Surrogate-model predictions

Task: estimate the ML-predicted HSE06 result for the C_Hf-Ta_Hf pair in HfO2 in Pca21 (remark: shallow levels aren't counted).
Answer: E(+4/+3) − E_VBM 0.38 eV